# Predictions of a model fitted to DFT for possibly hypothetical materials (not simulated directly)

crystal  space group  system  theory  remark  result
BaSr2Al3Pt5Rh3Au8  #156  -  ML-r2SCAN meta-GGA  -  estimated E_gap 0.00 eV
zinc(II) oxide (ZnO)  #216  native O interstitial, defect formation energy minimized over growth conditions  ML-r²SCAN with HSE06 band edges  further charges may be stable  defect formation energy E^f for a mid-gap Fermi level 3.09 eV
Zn2GeN2  #4  (120) facet  ML-DFT (PBEsol)  -  surface energy σ 0.97 J/m^2
MgNiAl4O8  #160  -  ML-r²SCAN+U  -  estimated E_gap 4.03 eV